Approximate values: calculated results with some random noise added.

The approximate r²SCAN data give the segregation energy at the deepest site for Sc-doped Ru at 600 K as about -1.39 eV.
Within the approximate r²SCAN approximation, the segregation energy at the deepest site for As-doped Mo at 700 K takes the value about -1.65 eV.
Using approximate r²SCAN, we find that the segregation energy at the deepest site for Br-doped Pt at 500 K is -1.6 eV.
Our approximate r²SCAN estimate of the segregation energy at the deepest site for Ag-doped Ta at 400 K is about -0.54 eV.
The approximate r²SCAN functional places the segregation energy at the deepest site for K-doped Ag at 550 K at about -1.16 eV.
Approximate r²SCAN segregation energy at the deepest site for Ag in Cu at 450 K: -0.6 eV.
If you need the segregation energy at the deepest site for Ni-doped Ir at 850 K, approximate r²SCAN gives -0.10 eV.
For the segregation energy at the deepest site for Mn in an hcp Co matrix (T = 850 K), the approximate r²SCAN value is -0.6 eV.
For the segregation energy at the deepest site of Si-doped Au at 750 K, approximate r²SCAN yields -0.64 eV.
Next is I in Ta at 650 K, where approximate r²SCAN puts the segregation energy at the deepest site at about -1.10 eV.
For the segregation energy at the deepest site for K-doped Ta at 800 K, the approximate r²SCAN value is -2.15 eV.
The entry for Bi-doped Ta at 700 K records the approximate r²SCAN segregation energy at the deepest site as -0.47 eV.
For a system consisting of Li in an hcp Co matrix (T = 550 K), the approximate r²SCAN segregation energy at the deepest site is -0.18 eV.
